Compound; Space group; Theory; Electrical resistivity at 300 K [uOhm cm]
PtCu2Al6; I4/mmm; ML-r²SCAN; 6